Machine-learning estimates, not calculations

Al(111) on top of RbO(011) by ML-estimated r2SCAN+rVV10 (remark: this method failed a lab check: work of separation) -> work of separation (WoS) 0.38 J/m²
BAs(100) on top of ThNiSn(100) by ML-estimated r2SCAN+rVV10 -> work of separation (WoS) 2.23 J/m²
TiO$_{2}$(110) [P4$_{2}$/mnm] on top of Si$_{2}$N$_{2}$O(110) by ML-estimated r2SCAN+rVV10 -> work of separation (WoS) 1.36 J/m²
P42/mnm CoGa3(001) on Fm-3m NdTe(100) by ML-estimated r2SCAN+rVV10 -> work of separation (WoS) 1.81 J/m²
Cu3Au(111) on SnO2(110) (rutile structure) by ML-estimated r2SCAN+rVV10 (remark: this method failed a lab check: a work of adhesion's change between two substrates) -> interfacial cleavage energy 1.55 J/m²
TaSb$_{2}$(10$\bar{1}$) on top of TaTe$_{2}$(20$\bar{1}$) by ML-estimated r2SCAN+rVV10 -> work of separation (WoS) 0.46 J/m²
Tl(10$\bar{1}$0) on top of Ni(111) by ML-estimated r2SCAN+rVV10 -> work of separation (WoS) 2.25 J/m²
LaInO$_{3}$(001) on top of InS(100) by ML-estimated r2SCAN+rVV10 -> work of separation (WoS) 0.73 J/m²
Re(10$\bar{1}$0) on top of CdTe(110) by ML-estimated r2SCAN+rVV10 (remark: this method failed a lab check: work of separation) -> work of separation (WoS) 1.84 J/m²
R-3 CaSnF6(01-12) on Pbam Bi2Al4O9(010) by ML-estimated r2SCAN+rVV10 -> work of separation (WoS) 0.22 J/m²
TiGa$_{3}$(112) on top of HfSi(210) by ML-estimated r2SCAN+rVV10 -> work of separation (WoS) 2.76 J/m²
ZrTe$_{2}$(0001) on top of Ge(110) by ML-estimated r2SCAN+rVV10 (remark: this method failed a lab check: work of separation) -> work of separation (WoS) 0.38 J/m²
cubic thallium hexachloroplatinate (110) grown on rhombohedral aluminum fluoride (101̄4) by ML-estimated r2SCAN+rVV10 -> work of separation (WoS) 0.61 J/m²
LiPb(11$\bar{2}$0) on top of Mn$_{3}$Ga(001) by ML-estimated r2SCAN+rVV10 -> work of separation (WoS) 1.86 J/m²
ScAs(100) on top of CdCN$_{2}$(01$\bar{1}$2) by ML-estimated r2SCAN+rVV10 (remark: this method failed a lab check: work of separation) -> work of separation (WoS) 0.87 J/m²
PdS$_{2}$(001) on top of ε-GaSe(0001) by ML-estimated r2SCAN+rVV10 -> work of separation (WoS) 0.28 J/m²
LaRhO$_{3}$(001) on top of ZnAl$_{2}$O$_{4}$(110) by ML-estimated r2SCAN+rVV10 -> work of separation (WoS) 3.05 J/m²
SrMg$_{2}$Sb$_{2}$(0001) on top of MgF$_{2}$(101) by ML-estimated r2SCAN+rVV10 -> work of separation (WoS) 0.59 J/m²
ZrGeTe$_{4}$(010) on top of CuSbS$_{2}$(001) by ML-estimated r2SCAN+rVV10 -> work of separation (WoS) 0.24 J/m²
LaRh(010) on top of Ta$_{2}$Ni(110) by ML-estimated r2SCAN+rVV10 -> work of separation (WoS) 3.18 J/m²
Re(0001) on SrF$_{2}$(111) (fluorite type) by ML-estimated r2SCAN+rVV10 (remark: this method failed a lab check: a work of adhesion's change between two substrates) -> interfacial cleavage energy 0.47 J/m²
Cu(110) on top of AlInN$_{2}$(110) [wurtzite (10-10)] by ML-estimated r2SCAN+rVV10 (remark: this method failed a lab check: work of separation) -> work of separation (WoS) 2.11 J/m²
YB$_{6}$(110) on top of TiSi$_{2}$(001) [Fddd] by ML-estimated r2SCAN+rVV10 -> work of separation (WoS) 2.74 J/m²
HfMo$_{2}$(111) on top of Rb$_{2}$S(111) by ML-estimated r2SCAN+rVV10 (remark: this method failed a lab check: work of separation) -> work of separation (WoS) 1.58 J/m²